Machine-learning estimates, not calculations

compound	space group	case	theory	remark	result
4H-SiC	P63mc	La on Si's site next to Se on Si's site	ML-predicted HSE06	-	pair binding energy ((La_Si–Se_Si)^{••} formed from La_Si^{×} + Se_Si^{••}, > 0 is attractive) 0.49 eV
monoclinic ZrO2	P21/c	Li on Zr's site next to interstitial Li	ML-predicted HSE06	-	pair binding energy ((Li_Zr–Li_i)^{×} formed from Li_Zr′ + Li_i^{•}, > 0 is attractive) 1.15 eV
monoclinic HfO2	-	nearest-neighbor Cu_i–V_O pair	ML-estimated HSE06	-	pair binding energy ((V_O–Cu_i)^{••••} formed from V_O^{••} + Cu_i^{••}, > 0 is attractive) -0.62 eV
bixbyite In2O3	Ia-3, cubic	nearest-neighbor O_i–C_O pair	estimated HSE06	shallow levels aren't counted	transition level (+4/+5) above E_v 0.57 eV
anatase (O2Ti)	-	nearest-neighbor Zr_Ti–N_O pair	surrogate HSE06	-	pair binding energy (Fermi level at the host's own trapped hole's level, > 0 is attractive) -0.18 eV
Ge	Fd-3m	W migration by the interstitial mechanism, diamond-cubic, charge +2	surrogate HSE06	-	migration barrier 1.34 eV
zircon-type HfO4Si	-	nearest-neighbor I_O–B_Si pair	estimated HSE06	-	pair binding energy ((B_Si–I_O)^{•} formed from B_Si^{×} + I_O^{•}, > 0 is attractive) 2.25 eV
cubic O3Y2	Ia-3, cubic	nearest-neighbor Ni_i–C_O pair	ML-predicted HSE06	shallow levels aren't counted	double donor level (+1/+2) below E_c 2.7 eV
A-type La2O3	-	nearest-neighbor Hf_La–Cd_La pair	estimated HSE06	shallow levels aren't counted	double donor level (+1/+2) above E_v 0.59 eV
wurtzite BeO	-	S_i migration, -2 charge state	ML-estimated r²SCAN	-	migration barrier 1.27 eV
alpha-quartz SiO2	P3221	P on Si's site next to interstitial K	estimated HSE06	shallow levels aren't counted	transition level (0/+2) below E_c 3.42 eV
wurtzite ZnO	P63mc	Ga on Zn's site next to Sn on Zn's site	surrogate HSE06	shallow levels aren't counted	double donor level (+1/+2) below E_c 0.44 eV